Machine-learning estimates, not calculations

{"formula": "wurtzite AlN", "sg": "P63mc", "case": "substitutional Ca on the Al site with Sn at a site normally held by Al as its nearest neighbour", "xc": "ML-HSE06", "remark": "shallow levels aren't counted", "location of ε(0/-2) above the valence band edge [eV]": 4.9}
{"formula": "wurtzite GaN", "sg": "P63mc", "case": "C_Ga-C_i complex", "xc": "ML-estimated HSE06", "remark": "shallow levels aren't counted", "ε(+3/+2) above the valence band maximum [eV]": 1.04}
{"formula": "Ga2O3", "sg": "C2/m", "case": "Au migration by the interstitial mechanism, β-phase, charge +3", "xc": "surrogate r2SCAN", "migration barrier [eV]": 1.11}
{"formula": "4H-SiC", "sg": "P63mc", "case": "palladium replacing a carbon atom next to interstitial manganese", "xc": "ML-predicted HSE06", "binding energy associated with Pd_C(0) + Mn_i(+1) → Pd_C–Mn_i(+1) [eV]": 1.74}
{"formula": "LiTaO3", "sg": "R3c", "case": "migration of interstitial Fe, rhombohedral, charge +2", "xc": "estimated r2SCAN", "activation energy for migration [eV]": 1.81}
{"formula": "fluorite CeO2", "case": "Ce vacancy paired with a F interstitial", "xc": "surrogate HSE06", "remark": "shallow levels aren't counted", "transition level above valence band (-1/-3) [eV]": 1.57}
{"formula": "m-ZrO2", "case": "Ge-on-Zr substitution with a single Ni interstitial as its nearest neighbour", "xc": "estimated HSE06", "remark": "shallow levels aren't counted", "E_C − ε(+2/+1) [eV]": 3.03}
{"formula": "zinc-blende SiGe", "sg": "F-43m", "case": "Sb on Si's site next to interstitial F, an ordered alloy", "xc": "surrogate HSE06", "binding energy (positive if they attract) (Fermi level at the valence band's top) [eV]": -0.32}
{"formula": "bulk 2H-MoS2", "case": "C_i interstitial beside N at a S site", "xc": "estimated HSE06", "remark": "shallow levels aren't counted", "transition level above valence band (+1/-1) [eV]": 1.36}
{"formula": "c-Si", "case": "Ta on Si's site next to interstitial C", "xc": "ML-predicted HSE06", "charge-neutral pair binding energy [eV]": 1.31}
{"formula": "zinc-blende GaP", "case": "single Ti atom replacing Ga and Li at an interstitial site side by side", "xc": "ML-HSE06", "binding energy (positive if they attract) (Ti_Ga(-1) + Li_i(+1) → Ti_Ga–Li_i(0)) [eV]": 0.64}
{"formula": "Al2O3", "sg": "R-3c", "case": "+2 state of O-site Se with an adjacent O vacancy, corundum", "xc": "ML-predicted r2SCAN", "energy barrier for diffusion (excluding formation) [eV]": 2.67}
{"formula": "HfO2", "sg": "Pca21", "case": "complex of a Ca atom occupying a Hf site and a H atom at an interstitial site", "xc": "ML-predicted HSE06", "energy lowering upon pairing, Ca_Hf(0) + H_i(+1) + h⁺ → Ca_Hf–H_i(+2) [eV]": 0.54}
{"formula": "Si2N2O", "sg": "Cmc21", "case": "diffusing Ar interstitials in charge state -2, orthorhombic", "xc": "estimated r2SCAN", "migration enthalpy [eV]": 1.16}
{"formula": "Hf0.5Zr0.5O2 in hafnia's polar orthorhombic form, with Hf and Zr in alternate (001) planes", "case": "Mn substituting for Zr as a nearest neighbour of Y substituting for Hf", "xc": "estimated HSE06", "remark": "shallow levels aren't counted", "E(-2/-3) − E_VBM [eV]": 3.01}
{"formula": "In0.5Ga0.5As, with In and Ga in alternate (001) planes (the real alloy is mostly random)", "case": "1NN complex of one Ta atom in place of a host In atom with a single Na interstitial", "xc": "ML-estimated HSE06", "binding energy (attraction positive) for Ta_In(+2) + Na_i(+1) → Ta_In–Na_i(+3) [eV]": -0.57}